Estimated by a model fitted to DFT

Mg2Si(111) covered by RbTmS2(0001)
functional: estimated r²SCAN+rVV10
W_sep: 0.22 J m-2

Im-3m Cs(111) on P63mc CdS(0001)B
functional: estimated r²SCAN+rVV10
remark: this method failed a lab check: work of separation
W_sep: 1.2 J m-2

V8N(110) covered by ScSb(100)
functional: estimated r²SCAN+rVV10
W_sep: 2.92 J m-2

BaMg2P2(0001) covered by PdCoO2(0001)
functional: estimated r²SCAN+rVV10
remark: this method failed a lab check: work of separation
W_sep: 2.94 J m-2

AuSn4(010) covered by Mn2Au(001)
functional: estimated r²SCAN+rVV10
W_sep: 2.48 J m-2

NaCl(110) covered by IrO2(110)
functional: estimated r²SCAN+rVV10
remark: this method failed a lab check: work of separation
W_sep: 0.89 J m-2

Cu2CdSiS4(010) covered by tetragonal YSi2(101)
functional: estimated r²SCAN+rVV10
remark: this method failed a lab check: work of separation
W_sep: 0.98 J m-2

MgPd(111) covered by AuZn(100)
functional: estimated r²SCAN+rVV10
W_sep: 2.96 J m-2

LiCl(110)/La(111) interface
functional: estimated r²SCAN+rVV10
remark: this method failed a lab check: a work of adhesion's change between two substrates
W_sep: 0.63 J m-2

Pmmn TaNi3(001) on I4/mmm MoSi2(101)
functional: estimated r²SCAN+rVV10
W_sep: 4.47 J m-2

Xe(111) covered by TbHg(111)
functional: estimated r²SCAN+rVV10
remark: this method failed a lab check: work of separation
W_sep: 0.45 J m-2

ScGe(111) covered by Ru2Si(001)
functional: estimated r²SCAN+rVV10
W_sep: 3.25 J m-2

Fm-3m HoS(100) on Fm-3m HfN(100)
functional: estimated r²SCAN+rVV10
W_sep: 1.42 J m-2

CuScO2(11-20) covered by Pd7Se2(001)
functional: estimated r²SCAN+rVV10
remark: this method failed a lab check: work of separation
W_sep: 1.29 J m-2

TiAl3(101) covered by V3Sn(110)
functional: estimated r²SCAN+rVV10
W_sep: 4.48 J m-2

CaZn2As2(0001) covered by SiO2(001) (P4_12_12)
functional: estimated r²SCAN+rVV10
W_sep: 1.13 J m-2

I41/a SrZnF4(001) on Pm-3m Mg3NF3(100)
functional: estimated r²SCAN+rVV10
W_sep: 0.89 J m-2

AlTi4N3(0001) covered by HfMo2(111)
functional: estimated r²SCAN+rVV10
W_sep: 5.84 J m-2

R-3m RbYS2(0001) on P4/nmm NdOCl(001)
functional: estimated r²SCAN+rVV10
W_sep: 0.18 J m-2

P6/mmm ThIr5(11-21) on P63/mmc Be(10-11)
functional: estimated r²SCAN+rVV10
W_sep: 4.44 J m-2

SrCaGe(100) covered by Sr4P2O(001)
functional: estimated r²SCAN+rVV10
W_sep: 1.16 J m-2

Ca4As2O(101) covered by PdAs2(100)
functional: estimated r²SCAN+rVV10
remark: this method failed a lab check: work of separation
W_sep: 1.22 J m-2

Zn(0001) covered by In(110)
functional: estimated r²SCAN+rVV10
W_sep: 0.97 J m-2

P6/mmm YCu5(0001) on P63/mcm Y5Ge3(10-10)
functional: estimated r²SCAN+rVV10
W_sep: 2.64 J m-2

Nb2Se3(10-1) covered by ScAl3(110)
functional: estimated r²SCAN+rVV10
W_sep: 1.37 J m-2

I41/amd Mo2N(100) on I41md NbAs(103)
functional: estimated r²SCAN+rVV10
W_sep: 2.72 J m-2

Pm-3m Ti3AlC(110) on Im-3m Ta(111)
functional: estimated r²SCAN+rVV10
W_sep: 5.08 J m-2

P6/mmm ZrB2(0001) on R-3m Bi2Se3(0001)
functional: estimated r²SCAN+rVV10
remark: this method failed a lab check: work of separation
W_sep: 2.83 J m-2

Im-3m W(100) on Fm-3m YH2(111)
functional: estimated r²SCAN+rVV10
W_sep: 3.02 J m-2

Pca21 ZrO2(210) on Cmc21 Zn2PN3(100)
functional: estimated r²SCAN+rVV10
W_sep: 1.84 J m-2

TaSi2(10−11)/Sr(111) interface
functional: estimated r²SCAN+rVV10
remark: this method has passed no lab check, and failed one on pairs that react
W_sep: 1.98 J m-2

Zr(10-10) covered by Ru5Si3(010)
functional: estimated r²SCAN+rVV10
W_sep: 4.74 J m-2